Machine-learning estimates.

When Mg2Si(111) on a BiNbO4(010) substrate is calculated with ML-r2SCAN+rVV10, the shortest distance across is 1.94 Å.